* Na2Pd6Zn [Fm-3m], (311) surface: ML-r2SCAN meta-GGA E_surf 1.15 J m-2
* film of Mg(0001) on TiO2(001) (anatase type): ML-r²SCAN+rVV10 with HSE06 band edges φBn -0.06 eV
* U3In3Ag9Cl3O17 [P21/m]: ML-r2SCAN meta-GGA ΔEf -1.64 eV atom⁻¹
* In3Y2LaO9 [P63cm]: ML-HSE06 hybrid DFT estimated energy gap 3.58 eV
* Zr5Ge2Ga2 [I4/m]: ML-r2SCAN meta-GGA ΔEf -0.77 eV atom⁻¹
* film of Cu(111) on antifluorite-type Na2O(110): ML-r²SCAN+rVV10 (remark: this method failed a lab check) ideal work of separation (W_sep) 1.06 J m-2
* PtAg6CaSe2S2 [P2221]: ML-r2SCAN meta-GGA ε∞ 10.5
* amorphous Al43Fe35Sr22 oxide: ML-r²SCAN+rVV10 (remark: a learned potential made the glass) elastic modulus (E) 86 GPa
* CrAlIn2S6 [C2/c]: ML-HSE06 hybrid DFT estimated energy gap 2.22 eV
* BaMg5As4 [P-3m1], C on As's site: ML-HSE06 hybrid DFT (remark: further charges may be stable) transition level ε(0/-) measured from the VBM 0.05 eV
* Fm-3m CaF2(111) deposited on R-3m Bi2GeTe4(0001): ML-r²SCAN+rVV10 (remark: this method failed a lab check) separation work 0.22 J m-2
* NbAlPb2O6 [Fm-3m], (111) face: ML-r2SCAN meta-GGA E_surf 1.04 J m-2
* FeNi4SiTe2 [R3m], (02-21) surface: ML-r2SCAN meta-GGA E_vac − EF 4.61 eV
* Hf4Al4NiRh2 [P3m1]: ML-r2SCAN meta-GGA shear modulus of elasticity 78 GPa
* PdCdSrO4 [Imma]: ML-r²SCAN+U (remark: without LO-TO splitting) top zone-centre optical mode 592 cm⁻¹
* Pd2BaGeSe4 [P3121], (10-10) face, from the bulk band edges: ML-r2SCAN meta-GGA valence band maximum below the vacuum level 4.88 eV
* Ca2SnO4 [P4122], (110) surface, from the bulk band edges: ML-r2SCAN meta-GGA valence band maximum below the vacuum level 5.53 eV
* a-Zr0.7P0.3O2.15/SiGe3: ML-r²SCAN with hybrid band edges (remark: a learned potential made the glass; this method failed a lab check) conduction-band offset ΔEc (barrier for electrons) 2.35 eV
* Ga2Pd9Mn [P4/mmm]: ML-r2SCAN meta-GGA intraband plasma frequency 4.04 eV
* Ti3MnCl8 [P-3m1]: ML-r²SCAN+U+rVV10 shear modulus of elasticity 12.2 GPa
* Nb3MgCa2Na6F24 [P21/m]: ML-r2SCAN meta-GGA static dielectric constant ε0 8.0
* Ti2HgCaO6 [Cmcm]: ML-r²SCANh ε∞ 5.70
* C2/m CuAl(11-2) deposited on P-3m1 Ge2Sb2Te5(0001): ML-r²SCAN+rVV10 (remark: this method failed a lab check) separation work 0.87 J m-2
* In0.5Ga0.5P/In0.3125Ga0.6875P on GaAs(110): ML-HSE06 with spin–orbit coupling (remark: this method failed a lab check) valence band lineup (In0.5Ga0.5P measured from In0.3125Ga0.6875P) -0.04 eV